crystal & symmetry & theory & remark & highest Γ-point phonon frequency [1/cm] \\
\hline
NaLiPo & #129 & ML-r2SCAN+rVV10 & without LO-TO splitting & 313 \\